At the ML-r2SCAN meta-GGA level, rhombohedral C7 Ni2 Ti6 (space group R-3m) shows an intrinsic resistivity at 300 K of 36.5 μΩ-cm. At the ML-r2SCAN meta-GGA level, hexagonal C2 Ga1 Zr3 (space group P6$_{3}$/mmc) shows an intrinsic resistivity at 300 K of 28.4 μΩ-cm. According to ML-r2SCAN meta-GGA, orthorhombic Ir4 Si4 Zr3 (space group Immm) has an intrinsic resistivity at 300 K of 61 μΩ-cm. According to ML-r2SCAN meta-GGA, hexagonal B1 Fe4 Lu1 (space group P6/mmm) has an intrinsic resistivity at 300 K of 27.0 μΩ-cm. According to ML-r2SCAN meta-GGA, Co3Ni3Si2 (space group C2) has an intrinsic resistivity at 300 K of 26.8 μΩ-cm. According to ML-r2SCAN meta-GGA, trigonal In2 Ni2 Sn1 (space group P3m1) has an intrinsic resistivity at 300 K of 9.5 μΩ-cm. According to ML-DFT (PBEsol), hexagonal Ir1 Sr1 (space group P-6m2) has an intrinsic resistivity at 300 K of 14.2 μΩ-cm. At the ML-r2SCAN meta-GGA level, cubic Mn3 Zn1 (space group Pm-3m) shows an intrinsic resistivity at 300 K of 28.7 μΩ-cm.